Machine-learning estimates for possibly hypothetical materials.

With ML-r2SCAN, we obtain for amorphous Ge68Ta32 oxide (remark: a learned potential made the glass) a static k value of 9.
Calculations on amorphous Si50B27Co23 oxide with ML-r2SCAN (remark: a learned potential made the glass) yield a static k value of 4.7.
With ML-r2SCAN, we obtain for a-Si-Ca-O-N (cation ratio Si:Ca = 87:13, N/(N+O) = 0.2) (remark: a learned potential made the glass) a static k value of 6.0.
Calculations on amorphous scandium aluminum oxide (Sc₀.₈₆Al₀.₁₄O₁.₅) with ML-r2SCAN (remark: a learned potential made the glass) yield a static k value of 19.
Calculations on a-ZnBWPOx (Zn:B:W:P = 49:30:15:6) with ML-r2SCAN (remark: a learned potential made the glass) yield a static k value of 9.
With ML-r2SCAN, we obtain for a-Ca-Si-B-O-N (cation ratio Ca:Si:B = 39:34:27, N/(N+O) = 0.36) (remark: a learned potential made the glass) a static k value of 9.
Calculations on amorphous Si31As49Se20 with ML-r2SCAN (remark: a learned potential made the glass) yield a static k value of 10.
With ML-r2SCAN, we obtain for a-TaSiOx (Ta:Si = 63:37) (remark: a learned potential made the glass) a static k value of 11.
Calculations on a-Ge–Si–Te (18 at.% Ge, 30 at.% Si and 52 at.% Te) with ML-r2SCAN (remark: a learned potential made the glass) yield a static k value of 15.
Calculations on a-Si–Sb–Te (49 at.% Si, 22 at.% Sb and 29 at.% Te) with ML-r2SCAN (remark: a learned potential made the glass) yield a static k value of 18.
With ML-r2SCAN, we obtain for amorphous Hf77Zr19Al4 oxynitride with 33% N (remark: a learned potential made the glass) a static k value of 24.
Calculations on a-HfZrZnOx (Hf:Zr:Zn = 66:26:8) with ML-r2SCAN (remark: a learned potential made the glass) yield a static k value of 20.
Calculations on a-Si-Li-O-N (cation ratio Si:Li = 66:34, N/(N+O) = 0.86) with ML-r2SCAN (remark: a learned potential made the glass) yield a static k value of 9.
Calculations on a-HfNbOx (Hf:Nb = 59:41) with ML-r2SCAN (remark: a learned potential made the glass) yield a static k value of 20.
Calculations on amorphous Hf61Al22Ca17 oxynitride with 40% N with ML-r2SCAN (remark: a learned potential made the glass) yield a static k value of 18.
With ML-r2SCAN, we obtain for a-ZnMgInOx (Zn:Mg:In = 58:30:12) (remark: a learned potential made the glass) a static k value of 12.
Calculations on amorphous Si61B21Cu18 oxynitride with 31% N with ML-r2SCAN (remark: a learned potential made the glass) yield a static k value of 5.8.
With ML-r2SCAN, we obtain for amorphous germanium zirconium titanium silicon oxide (Ge₀.₇₂Zr₀.₁Ti₀.₀₉Si₀.₀₉O₂) (remark: a learned potential made the glass) a static k value of 7.0.
With ML-r2SCAN, we obtain for amorphous Al56Hf44 oxynitride with 32% N (remark: a learned potential made the glass) a static k value of 15.
With ML-r2SCAN, we obtain for a-HfSiScZrOx (Hf:Si:Sc:Zr = 51:19:18:12) (remark: a learned potential made the glass) a static k value of 16.
Calculations on amorphous Si49B36Zr15 oxide with ML-r2SCAN (remark: a learned potential made the glass) yield a static k value of 5.1.
Calculations on amorphous yttrium titanium oxide (Ti/(Y+Ti) = 0.24) with ML-r2SCAN (remark: a learned potential made the glass) yield a static k value of 20.
Calculations on a-Sn–W–Se (45 at.% Sn, 9 at.% W and 46 at.% Se) with ML-r2SCAN (remark: a learned potential made the glass) yield a static k value of 28.
Calculations on amorphous Si48Nb44Al8 oxide with ML-r2SCAN (remark: a learned potential made the glass) yield a static k value of 9.
Calculations on a-GeSiSe (atomic ratio Ge:Si:Se = 50:25:25) with ML-r2SCAN (remark: a learned potential made the glass) yield a static k value of 17.
Calculations on a-Al–Sb–Se–S (7 at.% Al, 31 at.% Sb, 52 at.% Se and 10 at.% S) with ML-r2SCAN (remark: a learned potential made the glass) yield a static k value of 24.
With ML-r2SCAN, we obtain for a-Nb-Y-O-N (cation ratio Nb:Y = 54:46, N/(N+O) = 0.26) (remark: a learned potential made the glass) a static k value of 24.
With ML-r2SCAN, we obtain for a-AlBaOx (Al:Ba = 54:46) (remark: a learned potential made the glass) a static k value of 12.
Calculations on amorphous Hf59Lu30Ti11 oxide with ML-r2SCAN (remark: a learned potential made the glass) yield a static k value of 19.
Calculations on amorphous Ti55Sn45 oxide with ML-r2SCAN (remark: a learned potential made the glass) yield a static k value of 21.
With ML-r2SCAN, we obtain for amorphous Te63Lu17Nb16Bi4 oxide (remark: a learned potential made the glass) a static k value of 20.
Calculations on amorphous W35Ge11Se54 with ML-r2SCAN (remark: a learned potential made the glass) yield a static k value of 14.